Predictions of a model fitted to DFT for possibly hypothetical materials (not first-principles results)

We ran ML-DFT-r2SCAN on BaHo3SnSb3Rh4 [C2] and found that its phonon-limited resistivity at 300 K is 75 μΩ cm.
When Nd3Hf3Mn2Fe14Ir3 [P63/mmc] is calculated with ML-PBEsol + spin-orbit coupling, the phonon-limited resistivity at 300 K is 110 μΩ cm.
When Mg4GaAsN2 [P1] is calculated with ML-DFT-r2SCAN, the phonon-limited resistivity at 300 K is 43.6 μΩ cm.
We ran ML-DFT-PBEsol on La2GaNi5GeH8 [P3m1] and found that its phonon-limited resistivity at 300 K is 28.8 μΩ cm.
When HfMg3Zr2Sc6 [I-4m2] is calculated with ML-DFT-r2SCAN, the phonon-limited resistivity at 300 K is 110 μΩ cm.
We ran ML-PBEsol + spin-orbit coupling on NiSbS [P213] and found that its phonon-limited resistivity at 300 K is 40.1 μΩ cm.
We ran ML-DFT-r2SCAN on CsCl-type ScAu and found that its phonon-limited resistivity at 300 K is 24.8 μΩ cm.
We ran ML-DFT-PBEsol on YInMo3N4 [P-4m2] and found that its phonon-limited resistivity at 300 K is 49 μΩ cm.
When CaCoC2 [Amm2] is calculated with ML-DFT-r2SCAN, the phonon-limited resistivity at 300 K is 78 μΩ cm.
When V5MoAl2 [P-4m2] is calculated with ML-DFT-r2SCAN, the phonon-limited resistivity at 300 K is 114 μΩ cm.
We ran ML-DFT-PBEsol on NaBe13 [Fm-3c] and found that its phonon-limited resistivity at 300 K is 14.7 μΩ cm.
When Ba2Co [R-3m] is calculated with ML-DFT-r2SCAN, the phonon-limited resistivity at 300 K is 66 μΩ cm.
We ran ML-DFT-r2SCAN on SrLaMgSi2Pd2 [C2] and found that its phonon-limited resistivity at 300 K is 43.7 μΩ cm.
We ran ML-DFT-r2SCAN on Au3Se2 [Cmcm] and found that its phonon-limited resistivity at 300 K is 55 μΩ cm.
We ran ML-PBEsol + spin-orbit coupling on Zr3Al2Ga5Ni6 [P4/mmm] and found that its phonon-limited resistivity at 300 K is 31.1 μΩ cm.
We ran ML-PBEsol + spin-orbit coupling on ScAg [P4/m] and found that its phonon-limited resistivity at 300 K is 36.4 μΩ cm.